Approximate values from a learned model for possibly hypothetical materials (not calculations):

At the ML-r²SCAN level, PtAgSe in F-43m, #216 shows a ħω_p of 4.61 eV.
At the ML-r²SCAN level, Rh as a dilute alloying solute in Re in P63/mmc, #194 shows a solution energy relative to the elemental solute of -0.47 eV.
According to ML-r²SCAN, YTlV2In14Ir2O19 in F-43m, #216 has a valence-band hole effective mass of 11.3 m_0.
At the ML-r²SCAN level, a neutral vacancy on the Y sublattice (V_Y) in Y2Ga in P-62c, #190 (Y-rich conditions) shows a formation enthalpy of 1.98 eV.
According to an ML model of a dielectric-dependent hybrid + spin-orbit coupling, the LaGa0.25Y0.75O3–LaScO3 heterointerface, coherently strained to (001)-oriented BaSn0.25Ti0.75O3 (remark: this method failed a lab check) has a band offset VBM(LaGa0.25Y0.75O3) − VBM(LaScO3) of -0.03 eV.
At the ML-r²SCAN level, CaNi2O4 in Fd-3m, #227 shows an estimated E_gap of 0.00 eV.
At the ML-r²SCAN level, a neutral vacancy on the O sublattice (V_O) in NaCu5B12O24 in I-4, #82 (O-rich conditions) shows a formation enthalpy of 1.93 eV.
At the ML model of a learned potential level, melt-quenched amorphous Ge27Sb15Te58 shows a dens. of 5.72 g/cm³.
According to ML-r²SCAN, the (101) ErCoGa5 surface in P4/mmm, #123 has an E_vac − E_F of 3.65 eV.
According to ML-HSE06, CuGeO3 in Pnma, #62 has an electronic contribution to the dielectric constant of 3.91.
At the ML-r²SCAN level, BeIn7 in Fm-3m shows a shear modulus of elasticity of 6.6 GPa.
According to ML-r²SCAN, a neutral vacancy on the O sublattice (V_O) in Sr3SnO4 in I-43m, #217 (O-rich conditions) has a formation enthalpy of 5.38 eV.
According to ML-r²SCAN+rVV10 with HSE06 band edges, Y(0001) in contact with NaCl(001) has an n-type Schottky barrier height of 1.29 eV.
According to ML-r²SCAN, Zn3Se2S in I-4m2, #119 has a r2SCAN-calculated ε_inf of 6.07.
At the ML-r²SCAN+rVV10 on a learned potential's paths level, Zr migration by the vacancy mechanism in SrZrNi2As2 in P63/mmc (path: the easiest) shows an E_mig of 2.70 eV.
At the ML-r²SCAN level, a neutral In vacancy in Co2VIn in Fm-3m (In-rich) shows a formation enthalpy of 2.24 eV.